Estimates, from a fitted model

Columns: ML-estimated band gap [electronvolts]; ML-estimated bulk modulus B [gigapascals]; ML-estimated energy of formation [eV per atom]; ML-estimated rigidity modulus [GPa]
Mg2Sn2Sb3As 0.72 46.4 -0.25 18.1
Ce3WO7 1.96 121 -3.4 57
Yb0.97Lu0.03NbO4 4.85 173 -3.4 72
P2S 2.21 11.9 -0.21 9.6
Al0.85Ga0.15Cl3 6.46 11.7 -1.8 6.4
TlI0.97O0.03 2.63 16.9 -0.63 8.0
Cd0.93Cu0.07O 2.30 140 -1.3 42.5
Cs2BiLiBr6 2.75 15.8 -1.5 8.3
AgAlSiS4 3.63 44.1 -0.9 21.2
Li0.13Tl0.87AsSe2 1.42 22.3 -0.29 11.1
Cu2CdGeS1.9Se2.1 1.68 69 -0.46 24.9
Zr0.8Mn0.2Cl3 2.77 14.6 -2.0 8.8
Pnn2 Li2IrTeO6 1.28 106 -1.5 53
Cs0.75Rb1.25Sn2S8Zn3 2.87 24.3 -1.0 14.5
La1.6Lu0.4O3 5.29 128 -3.8 53
Li0.25K0.75NbO3 3.39 119 -2.8 55
Al2In6GeS14 2.59 43.9 -0.9 20.8
Cs2Ga0.1I5.93Pd0.9 (No. 225) 1.03 12.8 -0.9 5.2
Cl0.08Hg0.92Br2 3.33 13.6 -0.60 6.0
KTlBe2O3F2 3.65 52 -2.4 30.6
LiCdAs 0.60 52 -0.55 33.8
Ba0.2Ca0.8O 5.66 102 -3.2 65
KRb4BiBr2Cl6 3.26 15.1 -1.8 7.4
SrSe2 1.76 47.0 -1.5 23.3